ML estimates for real and hypothetical materials (not calculations):

Fr₆CdO₄ (space group No. 137) by ML-DFT-r2SCAN => electron effective mass 0.31 electron masses
CoMg₄Al₉Si₉O₃₆ (space group No. 3) by ML-DFT-r2SCAN => electron effective mass 30 electron masses
AlPS₃ (space group No. 162) by ML-r2SCAN+rVV10 => electron effective mass 0.47 electron masses
BFeCl4 (space group P21/c) by ML-r2SCAN+rVV10 => electron effective mass 22.9 electron masses